Machine-learning estimates, not calculations

Compound	Symmetry	Case	Functional	Result
bixbyite Y2O3	-	Sc_Y-H_i complex	ML-HSE06	binding energy (positive if they attract) (Sc_Y(0) + H_i(+1) → Sc_Y–H_i(+1)) 0.21 eV
α-Al2O3	-	Ag on Al's site next to Na on Al's site	ML-estimated HSE06	complex binding energy, Ag_Al(-1) + Na_Al(-2) → Ag_Al–Na_Al(-3) -0.23 eV
monoclinic HfO2	-	Al on Hf's site next to interstitial N	ML-predicted HSE06	binding energy (positive if they attract) (Fermi level at the host's own trapped hole's level) 2.31 eV
monoclinic ZrO2	P21/c	nearest-neighbor pair of a magnesium atom occupying a zirconium site and indium replacing a zirconium atom	ML-HSE06	binding energy of the pair in charge state -1 0.47 eV
C	Fd-3m	Cl on C's site next to interstitial Fe	ML-HSE06	binding energy, neutral complex from neutral partners 3.51 eV
beta-Si3N4	-	pair made of vanadium at an interstitial site and magnesium on the silicon site	ML-predicted HSE06	binding energy (positive if they attract) (Mg_Si(-1) + vanadium_i(+2) → Mg_Si–vanadium_i(+1)) 2.39 eV
α-quartz SiO2	P3221	B at a Si site next to a P_O substitution	ML-estimated HSE06	complex binding energy for total charge -2 -0.76 eV
zinc-blende GaAs	F-43m	nearest-neighbor pair of a manganese interstitial and selenium replacing an arsenic atom	ML-HSE06	binding energy when E_F lies at mid-gap -0.07 eV
c-BN	-	P_N substitution paired with a H interstitial	estimated HSE06	binding energy (positive if they attract) (P_N(0) + H_i(-1) → P_N–H_i(-1)) 0.39 eV
Ge-I	-	Zn at a site normally held by Ge and one Li atom in an interstitial position side by side	ML-predicted HSE06	binding energy of the -1 complex 0.71 eV
zinc-blende ZnSe	-	Br on Se's site next to interstitial Se	ML-HSE06	fixed-charge binding energy (q = +1) 0.18 eV
litharge-type SnO	-	iron on the tin site next to yttrium at a tin site	ML-estimated HSE06	fixed-charge binding energy (q = +1) 0.2 eV
hexagonal La2O3	-	S substituting for O with interstitial Mn as its nearest neighbour	surrogate HSE06	pair binding energy at total charge +7 -1.21 eV
w-AlN	-	complex of As at a N site and substitutional Zn on the Al sublattice	ML-predicted HSE06	binding energy (positive if they attract) (As_N(+1) + Zn_Al(-1) → As_N–Zn_Al(0)) 1.29 eV
beta-Ga2O3	C2/m	Ga at an interstitial site immediately neighbouring interstitial N	ML-predicted HSE06	binding energy (Fermi level at the conduction band's bottom) 1.45 eV
Si-I	-	B-on-Si substitution and Re at a site normally held by Si on neighbouring sites	estimated HSE06	binding energy (positive if they attract) (Fermi level at the conduction band's bottom) 0.38 eV
anatase TiO2	I41/amd	vacancy of O next to interstitial Co	ML-estimated HSE06	binding energy (positive if they attract) (v_O(+2) + Co_i(+3) → v_O–Co_i(+5)) -0.33 eV
wurtzite BeO	-	nearest-neighbour pair of an extra C atom between lattice sites and Li at a site normally held by Be	surrogate HSE06	binding energy when E_F lies at mid-gap 0.73 eV
zircon-type HfSiO4	-	C occupying one Hf site with Be on the Si sublattice as its nearest neighbour	ML-HSE06	energy gain upon Be_Si(0) + C_Hf(+1) → Be_Si–C_Hf(+1) 1.84 eV
bixbyite In2O3	-	first-neighbour pair formed by a single In vacancy and O at a site normally held by In	ML-predicted HSE06	energy released by the reaction O_In(+1) + v_In(+1) → O_In–v_In(+2) 1.42 eV
zinc-blende ZnS	-	Ag-on-Zn substitution as a nearest neighbour of one Ta atom in place of a host Zn atom	ML-estimated HSE06	binding energy (positive if they attract) (Ag_Zn(-1) + Ta_Zn(+1) → Ag_Zn–Ta_Zn(0)) 0.51 eV
HfZrO4	Pc	extra, interstitial Fe atom beside a Mn atom occupying a Zr site, an ordered alloy	estimated HSE06	binding energy for E_F pinned at mid-gap 1.29 eV
MgO	Fm-3m	Li_i defect in the first coordination shell of an extra Mn atom between lattice sites	estimated HSE06	binding energy (positive if they attract) (Li_i(+1) + Mn_i(+3) → Li_i–Mn_i(+4)) -0.99 eV
InGaZnO4	P2/m	first-neighbour pair formed by Be on the Zn sublattice and O at a site normally held by Ga, an ordered alloy	estimated HSE06	complex binding energy for total charge +3 0.2 eV
zinc-blende InP	-	P_In-Mn_i pair	surrogate HSE06	fixed-charge binding energy (q = +3) -0.14 eV
zinc-blende GaSb	-	O_Sb-O_i pair	ML-estimated HSE06	binding energy (positive if they attract) (O_Sb(-1) + O_i(0) → O_Sb–O_i(-1)) 0.86 eV
2H-WSe2	-	La_W-V_W complex	ML-HSE06	binding energy when E_F lies at mid-gap 1.71 eV
tetragonal SrTiO3	-	nearest-neighbor pair of a Mg_Ti substitution and lithium in place of one strontium atom	ML-estimated HSE06	energy released by the reaction Li_Sr(-1) + Mg_Ti(0) → Li_Sr–Mg_Ti(-1) 0.4 eV
zinc-blende SiGe	F-43m	nearest-neighbor pair of La substituting for Ge and a C_Si substitution, an ordered alloy	ML-estimated HSE06	complex binding energy with E_F at mid-gap 1.01 eV
wurtzite ZnO	-	C on Zn's site next to interstitial K	ML-HSE06	binding energy (positive if they attract) (between neutral defects) 0.77 eV
4H-SiC	-	nearest-neighbor pair of substitutional As on the Si sublattice and substitutional As on the C sublattice	surrogate HSE06	charge-neutral pair binding energy 0.47 eV
fluorite CeO2	-	one Na atom in place of a host Ce atom immediately neighbouring the Ba_Ce substitutional defect	ML-HSE06	binding energy (positive if they attract) (Fermi level at mid-gap) -0.29 eV